Machine-learning estimates, not calculations

At the ML-r2SCAN+rVV10 level, the BaGeO3(001) (P212121)/LiRhO2(10-14) (R-3m) interface shows a work of separation per unit area of 1.21 J m⁻².
According to ML-r2SCAN+rVV10, the CdSe(10-10) (P63mc)/NaI(100) (Fm-3m) interface has a work of separation per unit area of 0.27 J m⁻².
According to ML-r2SCAN+rVV10, the Mo3Te4(10-11) (R-3)/TbHg(110) (Pm-3m) interface has a work of separation per unit area of 1.68 J m⁻².
At the ML-r2SCAN+rVV10 level, Pnma NiGe(001) on Cmcm Fe3Al2Si4(010) shows a work of separation per unit area of 2.93 J m⁻².
According to ML-r2SCAN+rVV10, Li(110) on MgF2(101) (rutile structure) (remark: this method failed a lab check: a work of adhesion's change between two substrates) has an interface separation energy of 0.74 J m⁻².
According to ML-r2SCAN+rVV10, Pm-3m VTc(110) on P63/mmc Ti2AlC(0001) has a work of separation per unit area of 5.18 J m⁻².
At the ML-r2SCAN+rVV10 level, the YCu5(0001) (P6/mmm)/ZnTe(111)A (F-43m) interface (remark: this method failed a lab check: work of separation) shows a work of separation per unit area of 1.66 J m⁻².
At the ML-r2SCAN+rVV10 level, the BaPd(010) (Cmcm)/CaTiO3(001) (Pnma) interface (remark: this method failed a lab check: work of separation) shows a work of separation per unit area of 0.8 J m⁻².
At the ML-r2SCAN+rVV10 level, Pnma Ni3B(010) on I4/mcm Zr2Si(101) shows a work of separation per unit area of 4.82 J m⁻².
According to ML-r2SCAN+rVV10, I4/mcm Mo5Si3(110) on R-3m RbErO2(10-14) (remark: this method failed a lab check: work of separation) has a work of separation per unit area of 1.28 J m⁻².
According to ML-r2SCAN+rVV10, Pm-3m TiTc(100) on I4/mmm In(001) has a work of separation per unit area of 3.16 J m⁻².
At the ML-r2SCAN+rVV10 level, the Zr5Te4(110) (I4/m)/HoTl(110) (Pm-3m) interface shows a work of separation per unit area of 1.32 J m⁻².
According to ML-r2SCAN+rVV10, the Ti2N(110) (P42/mnm)/TiO2(100) (P42/mnm) interface (remark: this method failed a lab check: work of separation) has a work of separation per unit area of 2.91 J m⁻².
According to ML-r2SCAN+rVV10, the Co(10-10) (P63/mmc)/BaSnO3(100) (Pm-3m) interface (remark: this method failed a lab check: work of separation) has a work of separation per unit area of 2.07 J m⁻².
According to ML-r2SCAN+rVV10, the TiAlN2(001) (P4/mmm) [rock salt (100)]/NbGa3(001) (I4/mmm) interface has a work of separation per unit area of 2.11 J m⁻².
According to ML-r2SCAN+rVV10, Pb(111) on Ta2C(01−11) (anti-CdI2 structure) (remark: this method has passed no lab check, and failed one on pairs that react) has an interface separation energy of 1.84 J m⁻².
At the ML-r2SCAN+rVV10 level, the ZrO2(001) (P42/nmc)/BiVO4(010) (Pbcn) interface shows a work of separation per unit area of 2.14 J m⁻².
At the ML-r2SCAN+rVV10 level, the NbGe2(10-10) (P6222)/AgYTe2(100) (P-421m) interface (remark: this method failed a lab check: work of separation) shows a work of separation per unit area of 1.12 J m⁻².
At the ML-r2SCAN+rVV10 level, I-42d MgGeP2(001) on P4/nmm BaZrN2(001) shows a work of separation per unit area of 1.55 J m⁻².
According to ML-r2SCAN+rVV10, the SrWO4(001) (I41/a)/BaSb2O6(10-12) (P-31m) interface has a work of separation per unit area of 1.04 J m⁻².
At the ML-r2SCAN+rVV10 level, the Hf3Te2(001) (I4/mmm)/WB2(0001) (P63/mmc) interface shows a work of separation per unit area of 1.78 J m⁻².
At the ML-r2SCAN+rVV10 level, Pt(001) on MoO2(010) (tugarinovite structure) (remark: this method has passed no lab check, and failed one on pairs that react) shows an interface separation energy of 1.62 J m⁻².
At the ML-r2SCAN+rVV10 level, Ir(111) on a NbSi2(11−21) substrate (remark: this method has passed no lab check, and failed one on pairs that react) shows an interface separation energy of 5 J m⁻².
At the ML-r2SCAN+rVV10 level, the NbSe2(0001) (P63/mmc)/Rb2SnCl6(111) (Fm-3m) interface (remark: this method failed a lab check: work of separation) shows a work of separation per unit area of 0.27 J m⁻².